Estimates, from a fitted model

For each compound: ML-estimated band gap energy [eV]; ML-estimated enthalpy of formation ΔH_f [eV per atom]; ML-estimated elastic modulus E [GPa]; ML-estimated static dielectric constant; ML-estimated shear modulus [GPa]
GaPrSO5: 5.1 -2.47 100 11.4 39
K0.03Rb0.97HoS2: 3.9 -2.14 72 10.5 29
Ba0.1Sr0.9O: 5.3 -3.04 134 16.0 54
Lu0.82Ho0.18VO4: 3.7 -3.14 145 10.8 54
LiSi2: 0.77 -0.12 91 18.1 38
RuHoEu2O6: 1.5 -2.99 170 17.7 65
PtBi2K2Se5S12: 1.5 -0.37 27.4 14.4 11
CsI0.8Al0.2: 2.4 -1.32 14.2 6.8 5.5
NaI0.95H0.05: 5.5 -1.41 21.3 7.5 9
Cd2CeNa2S5: 2.2 -1.39 53 12.5 20
AuV2EuO8: 2.4 -2.27 94 11.1 35
Zr0.95Ga0.05P2Se6: 1.5 -0.58 23.7 11.8 9
Sn0.8855Ge0.0565Ga0.039Te: 0.32 -0.29 52 127 19
TbAl3S6: 2.9 -1.61 78 13.9 31
Mo2AgGdO8: 3.0 -2.22 76 12.5 29
hexagonal B0.3Ga0.7N [No. 187]: 3.7 -0.76 261 9.4 110